Approximate values: calculated results with some random noise added.

With the approximate HSE06 functional, the pairing energy (positive if bound) for neutral pair from neutral constituents for an aluminum substitutional on titanium complexed with a lanthanum substitutional on strontium in tetragonal TiSrO3 (No. 140) (remark: sensitive to the host's soft mode; the perfect host can distort, which the reference lacks) works out to 3.50 eV.
[approximate r2SCAN+rVV10 with HSE06 band edges] The band offset VBM(WS2) − VBM(ZrSe2) for a vertical ZrSe2/WS2 heterostructure of monolayers (remark: this method failed a lab check: barrier for holes) is about 0.3 eV.
According to approximate HSE06, the pairing energy (positive if bound) for Fermi level at the conduction band minimum for a chlorine substitutional on oxygen complexed with an oxygen vacancy in monoclinic ZrO2 equals 0.5 eV.
The entry for antimony incorporated in the film on the silicon site surrounded by 6 titanium and 2 silicon atoms (site 11) in sample 2 of silicon contacted with amorphous Ti0.62Si0.38 records the approximate HSE06 + SOC segregation energy relative to the bulk as -0.2 eV.
For indium incorporated in the film on the silicon site surrounded by 6 titanium and 2 silicon atoms (site 1) in sample 11 of silicon contacted with amorphous Ti0.50Si0.50, we find the approximate HSE06 + SOC ΔSBH for electrons to be 0.0 eV.
Method: approximate PBE0; property: (0/-) defect level above the top of the valence band; structure: a chlorine substitutional on oxygen complexed with a lanthanum substitutional on zirconium in monoclinic ZrO2 (No. 14); value: 4.95 eV.
For a fluorine substitutional on oxygen complexed with a hydrogen interstitial in alpha-quartz SiO2, approximate r2SCAN gives the (0/2-) defect level above the top of the valence band as about 6.27 eV.
This section concerns Si_i migration in Al2O3 (No. 12, θ-phase, charge state +4) (remark: In r2SCAN a form with the displaced host atom further from the guest, or the host further rearranged, lies up to 0.2 eV below the lowest compact form), whose ΔE_m ([0 1 0] direction) in approximate HSE06 is 1.8 eV.
Note on Bi in place of N at the interface of In0.25Ga0.75N on GaN(0001) (2.85×10¹⁴ per cm²): dopant energy in bulk In0.25Ga0.75N relative to bulk GaN with approximate r2SCAN is -0.67 eV.
For a zirconium substitutional on scandium complexed with an oxygen vacancy in cubic Sc2O3, the approximate PBE0 (3+/2+) defect level above the top of the valence band is 2.9 eV.
What does approximate r2SCAN+rVV10 with HSE06 band edges give for the band offset VBM(Mo0.25W0.75Se2) − VBM(WTeSe) of a vertical WTeSe/Mo0.25W0.75Se2 heterostructure of monolayers (remark: this method failed a lab check: barrier for holes)? about -0.3 eV.
For a gallium substitutional on zirconium complexed with an oxygen vacancy in monoclinic ZrO2 (No. 14), the pairing energy (positive if bound) for Ga_Zr^{-} + V_O^{-} + e⁻ → (Ga_Zr–V_O)^{3-} expected from approximate HSE06 is 1.41 eV.
Approximate r2SCAN predicts the pairing energy (positive if bound) for N_O^{2+} + V_In^{0} → (N_O–V_In)^{2+} for N on O's site next to a vacancy of In in InGaZnO4 (P2/m, an ordered alloy) (remark: N_O–v_In(+2) may not be converged; the host may rearrange around N_O(+2); the host may rearrange around v_In(0)) to be about 5.6 eV.
Within approximate HSE06 + SOC, the band offset VBM(Hg0.125Mg0.875Te) − VBM(CdS0.0625Te0.9375) for the interface of HgMgTe (Hg fraction 0.125) with CdSTe (Te fraction 0.9375) (substrate: CdTe(001)) comes to -0.33 eV.
The predicted metastable (3+/2+) defect level above the top of the valence band for a carbon substitutional on oxygen complexed with a titanium substitutional on zirconium in monoclinic ZrO2, using approximate HSE06, is 2.6 eV.
Our approximate r2SCAN+rVV10 with HSE06 band edges estimate of the band offset VBM(MoS2) − VBM(HfSSe) for a vertical HfSSe/MoS2 heterostructure of monolayers (remark: this method failed a lab check: barrier for holes) is about 0.17 eV.
The band offset CBM(SnSe) − CBM(SnSe2) that approximate r2SCAN+rVV10 with HSE06 band edges assigns to a vertical SnSe/SnSe2 heterostructure of monolayers (remark: unreliable, as it has next to no gap) is 1.36 eV.
